Machine-learning estimates, not calculations

* TiSi(210) [Pnma] deposited on LaTe(100) [Fm-3m]: ML-estimated r²SCAN+rVV10 work of separation per unit area 1.4 J m⁻²
* Ta2Ni(211) [I4/mcm] deposited on K(111) [Im-3m]: ML-estimated r²SCAN+rVV10 work of separation per unit area 1.1 J m⁻²
* TaRu(101) [P4/mmm] deposited on PbCl2(100) [Pnma]: ML-estimated r²SCAN+rVV10 (remark: this method failed a lab check: work of separation) work of separation per unit area 1.4 J m⁻²
* TaIr3(100) [Pm-3m] deposited on Ni3S2(01-12) [R32]: ML-estimated r²SCAN+rVV10 work of separation per unit area 4.1 J m⁻²
* LaYO3(001) [Pnma] deposited on RbCaF3(110) [Pm-3m]: ML-estimated r²SCAN+rVV10 work of separation per unit area 1.7 J m⁻²
* TiNb3O6(10-11) [R-3] deposited on Sr2PdO3(001) [Immm]: ML-estimated r²SCAN+rVV10 work of separation per unit area 1.6 J m⁻²
* ErMg(111) [Pm-3m] deposited on SrSe(100) [Fm-3m]: ML-estimated r²SCAN+rVV10 (remark: this method failed a lab check: work of separation) work of separation per unit area 1 J m⁻²
* R-3m PdCoO2(01-12) on I-42d CuAlS2(101): ML-estimated r²SCAN+rVV10 (remark: this method failed a lab check: work of separation) work of separation per unit area 0.9 J m⁻²
* Ni(110) [Fm-3m] deposited on NiAl(110) [Pm-3m]: ML-estimated r²SCAN+rVV10 work of separation per unit area 3.9 J m⁻²
* CdAs2(110) [I4122] deposited on Si2N2O(100) [Cmc21]: ML-estimated r²SCAN+rVV10 work of separation per unit area 1.6 J m⁻²
* Cu2GeTe3(010) [Imm2] deposited on SiO2(10-11) [P3221]: ML-estimated r²SCAN+rVV10 (remark: this method failed a lab check: work of separation) work of separation per unit area 1 J m⁻²
* TmIn3(100) [Pm-3m] deposited on PrPt2(110) [Fd-3m]: ML-estimated r²SCAN+rVV10 work of separation per unit area 2.9 J m⁻²